Compound; Space group; Functional; Optical dielectric constant
LiLuF4; P21/c; ML-r2SCAN; 2.25